Surrogate-model predictions

Pnma Ru2Si(001) on I4/mmm In(001) by ML-predicted r2SCAN+rVV10 → work of separation per unit area 2.4 J m⁻²
lanthanum (111) bonded to N-terminated tantalum nitride (0001) (tungsten carbide structure) by ML-predicted r2SCAN+rVV10 (remark: this method has passed no lab check, and failed one on pairs that react) → interface separation energy 5.2 J m⁻²
Al₃Sc (111) bonded to tungsten dioxide (100) (tugarinovite structure) by ML-predicted r2SCAN+rVV10 (remark: this method has passed no lab check, and failed one on pairs that react) → interface separation energy 2.2 J m⁻²
tetragonal diplatinum silicide (112)/cubic PtAl (110) by ML-predicted r2SCAN+rVV10 → work of separation per unit area 3.2 J m⁻²
cubic PaAs (100)/cubic MgAu (100) by ML-predicted r2SCAN+rVV10 → work of separation per unit area 1.8 J m⁻²
P4/mmm FePt(001) on P-3m1 La2O3(01-11) by ML-predicted r2SCAN+rVV10 (remark: this method failed a lab check: work of separation) → work of separation per unit area 1.3 J m⁻²
Nb(110) on In2O3(0001) (corundum structure) by ML-predicted r2SCAN+rVV10 (remark: this method failed a lab check: a work of adhesion's change between two substrates) → interface separation energy 3.5 J m⁻²
orthorhombic BeO₂H₂ (001)/orthorhombic ZnO₂H₂ (101) by ML-predicted r2SCAN+rVV10 → work of separation per unit area 0.9 J m⁻²
6H silicon carbide (0001)B/hexagonal aluminum nitride (0001)A by ML-predicted r2SCAN+rVV10 → work of separation per unit area 7.1 J m⁻²
cubic niobium-tin (111)/tungsten (111) (Im-3m) by ML-predicted r2SCAN+rVV10 → work of separation per unit area 5.9 J m⁻²
orthorhombic Pd₃Te₂ (010)/tetragonal barium titanate (100) by ML-predicted r2SCAN+rVV10 (remark: this method failed a lab check: work of separation) → work of separation per unit area 1 J m⁻²
Cu₃Au (111) bonded to molybdenum monocarbide (10−11) (tungsten carbide structure) by ML-predicted r2SCAN+rVV10 (remark: this method has passed no lab check, and failed one on pairs that react) → interface separation energy 3 J m⁻²
Fm-3m Ni(100) on I41md NbP(001) by ML-predicted r2SCAN+rVV10 → work of separation per unit area 4.5 J m⁻²
trigonal Sb₂Te (0001)/orthorhombic nickel monosilicide (111) by ML-predicted r2SCAN+rVV10 → work of separation per unit area 1.5 J m⁻²
hexagonal AuSn (10-10)/orthorhombic gallium (100) by ML-predicted r2SCAN+rVV10 → work of separation per unit area 1.1 J m⁻²
orthorhombic zirconium disilicide (010)/orthorhombic sodium magnesium fluoride (010) by ML-predicted r2SCAN+rVV10 (remark: this method failed a lab check: work of separation) → work of separation per unit area 1.4 J m⁻²
Fm-3m Au(111) on P41212 SiO2(001) by ML-predicted r2SCAN+rVV10 (remark: this method failed a lab check: work of separation) → work of separation per unit area 1 J m⁻²
cubic NdHg (100)/cubic LaRh₂ (100) by ML-predicted r2SCAN+rVV10 → work of separation per unit area 3.5 J m⁻²
orthorhombic cobalt monoboride (001)/tetragonal thallium tetrafluoroaluminate (001) by ML-predicted r2SCAN+rVV10 (remark: this method failed a lab check: work of separation) → work of separation per unit area 0.6 J m⁻²
Fm-3m Co(100) on Pmn21 Cu2ZnSiS4(010) by ML-predicted r2SCAN+rVV10 (remark: this method failed a lab check: work of separation) → work of separation per unit area 1.4 J m⁻²
tetragonal niobium arsenide (001)/tetragonal zirconium silicon sulfide (001) by ML-predicted r2SCAN+rVV10 → work of separation per unit area 3 J m⁻²
monoclinic niobium diarsenide (001)/tetragonal AlInAs₂ (100) [zincblende (110)] by ML-predicted r2SCAN+rVV10 (remark: this method failed a lab check: work of separation) → work of separation per unit area 1.5 J m⁻²
cubic trimolybdenum silicide (100)/rhombohedral bismuth selenide (0001) by ML-predicted r2SCAN+rVV10 (remark: this method failed a lab check: work of separation) → work of separation per unit area 2.3 J m⁻²
tetragonal copper dialuminide (110)/cubic SrTl (111) by ML-predicted r2SCAN+rVV10 → work of separation per unit area 1.6 J m⁻²